Machine-learning estimates, not calculations

At the ML-estimated r2SCAN level, the Se_N-V_N pair [0] in wurtzite GaN shows an energy barrier for diffusion (excluding formation) of 4.57 eV. According to ML-HSE06, a Sn atom occupying a Si site beside Mo replacing a Si atom in Si2N2O (Cmc21) has a pair binding energy at total charge -3 of -0.68 eV. At the estimated DFT-HSE06 level, the complex formed by Mn substituting for In and vanadium at an interstitial site in bixbyite indium oxide (Ia3̄, No. 206) (remark: shallow levels aren't counted) shows a transition level below conduction band (+4/+3) of 2.45 eV. According to ML-predicted HSE06, F on As's site next to Fe on Ga's site in In0.5Ga0.5As, with In and Ga in alternate (001) planes (the real alloy is mostly random) has a binding energy for F_As(+2) + Fe_Ga(-1) → F_As–Fe_Ga(+1) of 1.16 eV. According to ML-predicted HSE06, Zn on the Si site complexed with an interstitial vanadium atom in low quartz (SiO2) has a binding energy (positive if they attract) (Zn_Si(-2) + vanadium_i(+2) → Zn_Si–vanadium_i(0)) of 3.78 eV. At the ML-estimated HSE06 level, a nearest-neighbor pair of yttrium at an aluminum site and manganese substituting for aluminum in sapphire (Al2O3) shows a fixed-charge binding energy for Mn_Al(-2) + Y_Al(0) → Mn_Al–Y_Al(-2) of 0.44 eV. According to estimated HSE06 hybrid DFT, an interstitial vanadium atom complexed with Si-site Sc in 4H-silicon carbide (remark: shallow levels aren't counted) has a (1+/2+) defect level above the top of the valence band of 1.04 eV. According to estimated HSE06, the F_O-Sn_Hf pair in HfO2 (Pca21) (remark: shallow levels aren't counted) has a thermodynamic +1/-1 level above the valence band of 4.32 eV.